Estimates, from a fitted model

compound | ML-estimated band gap E_g [eV]
KEuTe3Bi (Cmcm, orthorhombic) | 0.71
Hf0.95Si0.05S2 | 2.01
MgH2Cl2S | 6.14
Zn0.06Cu0.94SO4 | 2.90
Mn2CsBr3 | 2.82
Ga4TiSe4O4 | 1.28
EuCu2Ge0.94Si0.06S4 | 2.26
Bi1.96Cu0.04O3 | 2.64
AgKGeSe3 | 1.90
K9SiH19Pd3 | 3.23
AgFeC2O5.97S0.03 | 2.28
Cu1.4Ag0.6HgSnS4 | 0.94
Mg2Ge0.93Si0.07 (Fm-3m, cubic) | 0.70
AlSbTeO6 | 4.18
SmNd3Se6 | 1.48
Ca2SnH6S | 2.57